1. tetragonal AlVPO in P4/nmm, #129: ML-r2SCAN Im ε_inter at ħω = 3 eV 12.7
2. CuNbCo6 in P-1: ML-r2SCAN Im ε_inter at ħω = 3 eV 20.4
3. tetragonal InAu4Pd3La2 in P-4m2, #115: ML-r2SCAN Im ε_inter at ħω = 3 eV 10.8
4. Y2Au2Sn3 in Cm: ML-r2SCAN Im ε_inter at ħω = 3 eV 15.9
5. orthorhombic SnPbSe in Cmcm, #63: ML-r2SCAN+rVV10 Im ε_inter at ħω = 3 eV 19.6
6. hexagonal Y4Ge2BiTe in P-6m2, #187: ML-r2SCAN Im ε_inter at ħω = 3 eV 10.5
7. orthorhombic GaRhGe in Ima2, #46: ML-r2SCAN Im ε_inter at ħω = 3 eV 13.8
8. tetragonal Al4Cu3PtBa2 in P-4m2, #115: ML-r2SCAN Im ε_inter at ħω = 3 eV 6.52